Formula	Space group	Method	Remark	Maximum zone-center phonon frequency (no LO-TO splitting) [cm⁻¹]
triclinic HgAsP	P-1, no. 2	ML-r2SCAN	without LO-TO splitting	415
triclinic Ba2AlInCo10Ru2O20	P1, no. 1	ML-r²SCAN+U	without LO-TO splitting	724
triclinic Sc11Sb3O24	P1, no. 1	ML-r2SCAN	without LO-TO splitting	759
orthorhombic potassium hydrogen fluoride (KHF2)	Pnnm, no. 58	ML-r2SCAN	without LO-TO splitting	1708
monoclinic PuScV3In3O16	P21/c, no. 14	ML-r²SCAN+U	without LO-TO splitting	944
Mg2MnTi3O8	P213	ML-r2SCAN	without LO-TO splitting	670
monoclinic CsAl7Cu2AsSe14	Pm, no. 6	ML-r2SCAN	without LO-TO splitting	411
tetragonal Y4VGa3Co5	P4/mmm, no. 123	ML-r2SCAN	without LO-TO splitting	267